Surrogate-model predictions

ML-estimated r2SCAN+rVV10 run on hexagonal TaB2 (10-12) grown on wurtz-stannite Cu2HgSiS4 (010) (remark: this method failed a lab check: work of separation) finished: interfacial work of separation = 2.27 J/m²
ML-estimated r2SCAN+rVV10 run on cubic Fe3O4 (110) grown on tetragonal NbP (001) finished: interfacial work of separation = 3.05 J/m²
ML-estimated r2SCAN+rVV10 run on fcc Pd (111) grown on TiO2 (101) [I41/amd] (remark: this method failed a lab check: work of separation) finished: interfacial work of separation = 1.01 J/m²
ML-estimated r2SCAN+rVV10 run on Mo (110)/Sc-terminated ScB2 (11−21) (aluminium diboride type) (remark: this method has passed no lab check, and failed one on pairs that react) finished: interfacial work of separation = 2.81 J/m²
ML-estimated r2SCAN+rVV10 run on P21/m TaSe3(001) on R-3m RbHoS2(0001) (remark: this method failed a lab check: work of separation) finished: interfacial work of separation = 0.3 J/m²
ML-estimated r2SCAN+rVV10 run on orthorhombic Hf3AlN (001) grown on cubic ZnAl2O4 (110) (remark: this method failed a lab check: work of separation) finished: interfacial work of separation = 2.13 J/m²
ML-estimated r2SCAN+rVV10 run on Cu(111) on HfO2(110) (polar orthorhombic hafnia structure) (remark: this method failed a lab check: a work of adhesion's change between two substrates) finished: interfacial work of separation = 1.36 J/m²
ML-estimated r2SCAN+rVV10 run on monoclinic NbTe2 (20-1) grown on B2 HoRh (110) finished: interfacial work of separation = 1.57 J/m²